{"formula": "Nb3InGaSi2Pt", "sg": "P-31m", "case": "(2-1-12) surface", "xc": "ML-r²SCAN", "work function φ [eV]": 4.37}